Surrogate-model predictions

compound & theory & remark & result \\
\hline
Pm-3m ZrRu(110) on Fm-3m Cu(100) & estimated r2SCAN+rVV10 & - & work of interfacial separation 3.62 J m-2 \\
R-3m Bi(0001) on Fd-3m TiW(100) [bcc (100)] & estimated r2SCAN+rVV10 & - & work of interfacial separation 2.13 J m-2 \\
Fm-3m ScS(100) on F-43m AlAs(110) & estimated r2SCAN+rVV10 & this method failed a lab check: work of separation & work of interfacial separation 0.56 J m-2 \\
tetragonal Mo$_{2}$N(001)/cubic RuAl(100) interface & estimated r2SCAN+rVV10 & - & work of interfacial separation 6.05 J m-2 \\
face-centered cubic Pd(111)/trigonal La$_{2}$O$_{3}$(0001) interface & estimated r2SCAN+rVV10 & this method failed a lab check: work of separation & work of interfacial separation 1.34 J m-2 \\
P63/mmc Be(10-11) on Pm-3m Ti3InN(100) & estimated r2SCAN+rVV10 & - & work of interfacial separation 3.11 J m-2 \\
rhombohedral SbI$_{3}$(0001)/cubic PbF$_{2}$(111) interface & estimated r2SCAN+rVV10 & - & work of interfacial separation 0.29 J m-2 \\
hexagonal MoN(10$\bar{1}$0)/tetragonal AlGaAs$_{2}$(001) [zincblende (100)] interface & estimated r2SCAN+rVV10 & this method failed a lab check: work of separation & work of interfacial separation 1.35 J m-2 \\
Pnma YScO3(100) on Fm-3m Li3Sb(110) & estimated r2SCAN+rVV10 & - & work of interfacial separation 1.1 J m-2 \\
tetragonal TiAlN$_{2}$(001) [rock salt (100)]/orthorhombic Ca$_{2}$SiO$_{4}$(100) interface & estimated r2SCAN+rVV10 & this method failed a lab check: work of separation & work of interfacial separation 1.09 J m-2 \\
Cmcm NbB(010) on Pm-3m CsPbF3(110) & estimated r2SCAN+rVV10 & this method failed a lab check: work of separation & work of interfacial separation 1.17 J m-2 \\
rhombohedral CuGaO$_{2}$(01$\bar{1}$2)/cubic CrN(100) interface & estimated r2SCAN+rVV10 & - & work of interfacial separation 2.35 J m-2 \\
Cmcm VB(010) on C2/m HgCdO2(100) & estimated r2SCAN+rVV10 & this method failed a lab check: work of separation & work of interfacial separation 3.21 J m-2 \\
cubic ThO$_{2}$(110)/orthorhombic LaGaO$_{3}$(100) interface & estimated r2SCAN+rVV10 & - & work of interfacial separation 1.46 J m-2 \\
Im-3m Li(110) on Pnma Cr3C2(100) & estimated r2SCAN+rVV10 & - & work of interfacial separation 2.42 J m-2 \\
AgMg(110)/Zr-terminated ZrB$_{2}$(0001) & estimated r2SCAN+rVV10 & this method has passed no lab check, and failed one on pairs that react & work of separation (WoS) 2.75 J m-2 \\